Rough figures, taken from calculations and perturbed at random.

The approximate r2SCAN (Ansatz, unrelaxed, k points: 4) functional places the segregation energy with respect to a bulk site for the boron dopant replacing silicon at site 2 of atomic plane 4 (coordinated by 4 Si) at the interface between silicon and amorphous Ti₀.₅₀Si₀.₅₀, sample 26 at about -1.00 eV.
The approximate r2SCAN number for the energy to transfer the dopant from the In₀.₅Al₀.₅P interior to the interface of Si in place of Al, Ga or In at the interface of In0.5Al0.5P on In0.5Ga0.5P(001) (1.55×10¹⁴ per cm²) is -0.2 eV.
Here the E_b for neutral pair from neutral constituents (energy cost of separating the pair) for an oxygen self-interstitial paired with an oxygen self-interstitial in beta-Ga₂O₃ is given by approximate HSE06 as about 0.12 eV.
The short answer is that the approximate r2SCAN dopant segregation energy (interface minus Ge bulk) for P in place of Ge or Si at the interface of Ge on Si0.25Ge0.75(001) (0.79×10¹⁴ per cm²) (remark: the alloy is an ordered stand-in) is -0.09 eV.
